Learned estimates of DFT results for known or invented materials.

ML-r2SCAN run on SrCa6CdO16 (P63) finished: estimated electronic band gap Eg with SOC included = 3.2 eV
ML-HSE06 run on In6PbAuI2Br5 (P1) finished: estimated electronic band gap Eg with SOC included = 1.3 eV
ML-HSE06+D3 run on K3Sc3ZrTe8 (C2/m) finished: estimated electronic band gap Eg with SOC included = 0.7 eV
ML-r2SCAN run on Zr2IrZn (Fm-3m) finished: estimated electronic band gap Eg with SOC included = 0.0 eV